Estimated by a model fitted to DFT

Compound, Theory, Remark, Work of separation [J/m²]
Fm-3m LaMg3(110) on Pnnm NiSb2(010), surrogate r2SCAN+rVV10, -, 1.95
P213 RuGe(100) on Fm-3m PbSe(100), surrogate r2SCAN+rVV10, -, 1.18
Ta3B2(100) deposited on Ba2ZnN2(101), surrogate r2SCAN+rVV10, this method failed a lab check: work of separation, 1.68
Ba3Nb2O8(0001) deposited on RbTmO2(0001), surrogate r2SCAN+rVV10, -, 0.79